Surrogate-model predictions

| Compound | Symmetry | System | Method | Result |
|---|---|---|---|---|
| monoclinic ZrO2 | - | first-neighbour pair formed by the Zr vacancy and As occupying one O site | ML-estimated HSE06 | pair binding energy (As_O(+5) + v_Zr(0) → As_O–v_Zr(+5)) 6.34 eV |
| bixbyite In2O3 | - | Ni_In-Cu_i complex | estimated HSE06 | pair binding energy for a Fermi level at the host's own trapped hole's level 0.2 eV |
| α-quartz GeO2 | P3121 | Li_Ge-H_i pair | ML-estimated HSE06 | fixed-charge binding energy for Li_Ge(-1) + H_i(+1) → Li_Ge–H_i(0) 2.33 eV |
| silicon | - | Pd_Si-Na_i pair | surrogate HSE06 | fixed-charge binding energy (q = +1) 0.24 eV |
| α-Al2O3 | - | B on the Al sublattice next to Hf on the Al sublattice | ML-estimated HSE06 | binding energy (positive if they attract) (Fermi level at the valence band's top) -0.15 eV |
| β-Ga2O3 | C2/m | nearest-neighbour pair of substitutional Ca on the Ga site and a vacant O site | ML-HSE06 | reaction energy gain for Ca_Ga(-1) + v_O(+2) → Ca_Ga–v_O(+1) 1.34 eV |
| 3C-SiC | - | extra Li atom between lattice sites as a nearest neighbour of the Ru-on-Si substitution | ML-predicted HSE06 | fixed-charge binding energy for Ru_Si(0) + Li_i(+1) → Ru_Si–Li_i(+1) 0.42 eV |
| o-HfO2 | Pca21 | F_i-H_i pair | surrogate HSE06 | binding energy (positive if they attract) (between neutral defects) 4.78 eV |
| wurtzite AlN | P63mc | Mn occupying one Al site with an interstitial Li atom as its nearest neighbour | ML-predicted HSE06 | fixed-charge binding energy (q = 0) 0.9 eV |
| HfZrO4 | Pc | Ge_Zr substitution paired with Si at a Hf site, an ordered alloy | ML-predicted HSE06 | binding energy (positive if they attract) (Ge_Zr(-2) + Si_Hf(0) → Ge_Zr–Si_Hf(-2)) 0.62 eV |
| SiGe, ordered as zinc blende (the real alloy is random) | - | nearest-neighbor pair of interstitial N and a Sb_Si substitution | ML-predicted HSE06 | complex binding energy for total charge +1 0.12 eV |
| hafnon (HfSiO4) | - | Sc on the Si sublattice directly beside H at an interstitial site | ML-predicted HSE06 | stabilization energy of the pair in Sc_Si(+1) + H_i(+1) → Sc_Si–H_i(+2) 0.29 eV |
| zinc-blende GaAs | F-43m | first-neighbour pair formed by an interstitial O atom and one Cu atom in an interstitial position | surrogate HSE06 | binding energy, neutral complex from neutral partners 0.25 eV |
| β-Si3N4 | P63/m | 1NN complex of Ag at a site normally held by Si with the Si-on-N substitution | surrogate HSE06 | binding energy for E_F pinned at the conduction band's bottom -0.2 eV |
| sphalerite ZnSe | - | interstitial Fe next to interstitial H | estimated HSE06 | fixed-charge binding energy for Fe_i(0) + H_i(+1) → Fe_i–H_i(+1) 0.71 eV |
| wurtzite BeO | - | nearest-neighbor pair of Ge replacing a Be atom and a Cu_Be substitution | ML-HSE06 | neutral-state association energy 1.69 eV |
| GaSb-I | - | 1NN complex of the Cd-on-Ga substitution with an extra F atom between lattice sites | ML-HSE06 | fixed-charge binding energy for Cd_Ga(-1) + F_i(+1) → Cd_Ga–F_i(0) 0.25 eV |
| diamond-cubic Ge | Fd-3m | nearest-neighbour pair of the Ge monovacancy and the Cu interstitial | surrogate HSE06 | binding energy of the neutral pair 1.75 eV |
| cubic diamond (C) | - | Au_C-S_C pair | ML-estimated HSE06 | complex binding energy with E_F at mid-gap 4.7 eV |
| sinoite (Si2N2O) | - | complex of an interstitial Cu atom and an empty Si lattice site at nearest-neighbour separation | ML-estimated HSE06 | defect-pair binding energy for v_Si(0) + Cu_i(+1) → v_Si–Cu_i(+1) 2.5 eV |
| wurtzite ZnO | - | one S atom in place of a host O atom and the N-on-O substitution side by side | ML-HSE06 | binding energy with the Fermi level at the valence band's top 0.54 eV |
| h-BN | - | nearest-neighbour pair of a single Nb atom replacing B and the Cr interstitial | ML-estimated HSE06 | binding energy (positive if they attract) (Nb_B(+2) + Cr_i(+1) → Nb_B–Cr_i(+3)) -0.59 eV |
| α-quartz SiO2 | - | Li atom at an interstitial site beside a Li_Si substitution | ML-estimated HSE06 | E_B (neutral) 7.71 eV |
| rutile SnO2 | P42/mnm | zinc replacing a tin atom paired with interstitial iron | estimated HSE06 | Fermi-level-dependent binding energy at the valence band's top 1.22 eV |